According to ML-r2SCAN, the (10-11) surface plane of Ho2In5Bi3S16 (P6_3/mmc) has a γ_surf of 0.40 J m⁻².

According to ML-r2SCAN+U, MnIn(AlO3)2 (P-1) (at 300 K) has a phonon thermal conductivity of the isotopically pure crystal of 12.2 W/m·K.

According to ML-DD-RSH-CAM, Al5C6H5 (Cc) has a predicted bandgap of 3.42 eV.

According to ML-r2SCAN+rVV10, the Mg-ended KMgF3(001) (cubic perovskite type)/CuZn(110) interface (remark: this method failed a lab check) has an ideal work of separation (W_sep) of 0.43 J m⁻².